Throughout this document, values are a machine-learned model's estimates of what the named functional would produce, not calculations or measurements. Some random noise has been added.

Applied to the Ag–Co complex (Ag_{i}–Co_{i}) in diamond cubic Si, estimated HSE gives the binding energy (positive if they attract) (between neutral defects) as about 1.0 eV.
Next is Ga on the Si sublattice at the boundary between Si(001) and a film of a-Si0.7Ge0.3O2 (remark: an idealized interface; a learned potential made the glass), where estimated r²SCAN puts the interfacial segregation energy (energy at the preferred interface site, taking the semiconductor interior as zero) at about -0.8 eV.
Estimated r²SCAN | one Ta atom in an interstitial position located at the Ge(001)/a-La2O3 boundary (remark: an idealized interface; a learned potential made the glass) | segregation energy (best interface site versus semiconductor bulk, negative values favour pile-up) | -6.2 eV
Applied to Sb on a lattice site neighboring Li at an interstitial site in α-germanium, estimated HSE gives the pairing energy (energy released on pairing) for neutral defects as 0.50 eV.
Method: estimated r²SCAN+rVV10; property: film-substrate work of separation (including relaxation, with the impurity remaining on the surface where it is more stable); structure: an interface holding 0.40 ML of B between Fe(110) and SrF2(111) (remark: this method failed a lab check: a work of adhesion's change between two substrates); value: 0.4 J m⁻².
The estimated r²SCAN functional places the interface segregation energy (lowest-energy interface site minus semiconductor bulk site) for the TiNi2Ga (relaxed from COD 1522461)/Ge(110) interface with a single Ag interstitial (remark: an idealized interface) at -1.27 eV.
Estimated binding energy (positive if they attract) (between neutral defects) for Ru on Al's site next to Zn on La's site in rhombohedral LaAlO3 (R-3c) (estimated HSE): 0.7 eV.
At the estimated r²SCAN level, the segregation energy (dopant energy at the best interface site minus that inside the semiconductor) for Sb occupying one Ge site at the interface of Ge(110) with an overlayer of Ti5Si3 (remark: an idealized interface) is about -1.2 eV.
The estimated HSE functional places the total complex binding energy (summed formation energies of the neutral constituents minus that of the neutral cluster) for a monovacancy with three C and one Se substituted in its first shell in diamond-cubic Ge (No. 227) at about 3.4 eV.
Using estimated HSE, we find that the binding energy (positive if they attract) (between neutral defects) for Li on Ga's site next to interstitial Ag in zinc-blende GaAs (F-43m) is 2.7 eV.
The estimated r²SCAN value of the energy of segregation (dopant at the optimal interface site minus dopant in the semiconductor) for a single Be atom replacing Si at the Nb3Sn (relaxed from COD 1523423)/Si(110) interface (remark: an idealized interface) is about -1.91 eV.
Estimated HSE incremental interstitial binding energy for a single S interstitial held at the vacancy-dopant cluster MgV in diamond-cubic Ge (Fd-3m) (remark: all defects neutral): 3.58 eV.
For a substitutional P atom at the interface between a-Tm0.9Zn0.1O1.45 and Ge(001) (remark: an idealized interface; a learned potential made the glass), we find the estimated r²SCAN segregation energy (energy change on moving the dopant from inside the semiconductor to its most stable interface site) to be -3.0 eV.
Estimated r²SCAN+rVV10 | tetragonal zirconia-type HfO2(001) coated with Al(111), with 2.4e14 Cr atoms per square centimetre at the boundary (remark: this method failed a lab check: a work of adhesion's change between two substrates) | work of separation (relaxed separated slabs minus the joined interface, per unit area, with the impurity on its preferred side) | 1.2 J m⁻²
